Machine-learning estimates, not calculations

Q: What does surrogate HSE06 give for a complex of one Si atom in place of a host As atom and the Zr_Ga substitutional defect at nearest-neighbour separation in zinc-blende GaAs?
A: The binding energy for E_F pinned at the valence band's top is 0.4 eV.

Task: estimate the estimated HSE06 result for interstitial potassium beside scandium substituting for aluminum in wurtzite AlN.
Answer: defect-pair binding energy for Sc_Al(0) + K_i(+1) → Sc_Al–K_i(+1) 0.18 eV

Q: What does estimated HSE06 give for one Si atom in place of a host Ga atom immediately neighbouring a single Y atom replacing Ga in wurtzite GaN?
A: The binding energy with pair and constituents neutral is 0.14 eV.

Task: estimate the estimated HSE06 result for the Ga_Zr-Ge_Zr pair in zircon, ZrSiO4.
Answer: binding energy (positive if they attract) (Fermi level at mid-gap) 0.14 eV

Q: What does ML-HSE06 give for the As_O-F_i pair in monoclinic HfO2?
A: The fixed-charge binding energy (q = +4) is 2.61 eV.

Task: estimate the surrogate HSE06 result for Sr in place of one Zn atom paired with interstitial N in wurtzite ZnO (P63mc).
Answer: complex binding energy, Sr_Zn(0) + N_i(+1) → Sr_Zn–N_i(+1) 0.18 eV

Task: estimate the ML-HSE06 result for a nearest-neighbor pair of K at a Zn site and Al replacing a Zn atom in zinc-blende ZnS.
Answer: complex binding energy with E_F at the conduction band's bottom 0.54 eV

Q: What does ML-estimated HSE06 give for Pt at a site normally held by Si immediately neighbouring the Pd-on-Si substitution in silicon?
A: The energy lowering upon pairing, Pd_Si(0) + Pt_Si(0) → Pd_Si–Pt_Si(0) is 1.22 eV.

Task: estimate the surrogate HSE06 result for the nearest-neighbour pair of the Si-on-Zr substitution and an interstitial Co atom in monoclinic ZrO2.
Answer: binding energy (positive if they attract) (Si_Zr(0) + Co_i(+3) → Si_Zr–Co_i(+3)) 1.24 eV

Q: What does surrogate HSE06 give for the F_O-Sn_Al pair in theta-Al2O3?
A: The binding energy evaluated at the conduction band's bottom is 1.62 eV.

Q: What does ML-predicted HSE06 give for the Ca_Al-V_Al pair in zinc-blende AlAs?
A: The defect-pair binding energy for Ca_Al(0) + v_Al(0) → Ca_Al–v_Al(0) is 1.03 eV.

Task: estimate the ML-predicted DFT-HSE06 result for zirconium at the tin position paired with a vanadium interstitial defect in rutile stannic oxide.
Answer: binding energy (positive if they attract) (between neutral defects) 0.29 eV

Q: What does ML-predicted HSE06 give for S in place of one O atom beside C substituting for In in bixbyite In2O3 (Ia-3)?
A: The charge-neutral pair binding energy is 1.6 eV.

Task: estimate the ML-estimated HSE06 result for the Sn_Ge substitutional defect paired with Mg substituting for Ge at nearest-neighbour distance in alpha-Ge.
Answer: charge-neutral pair binding energy -0.1 eV

Task: estimate the ML-estimated HSE06 result for the 1NN complex of Sn occupying one Mo site with one Ti atom in place of a host Mo atom in 2H-MoS2 (P63/mmc).
Answer: neutral-state association energy 0.09 eV

Q: What does estimated HSE06 give for In substituting for Cu paired with interstitial Li in cuprite Cu2O?
A: The binding energy with the Fermi level at mid-gap is -0.09 eV.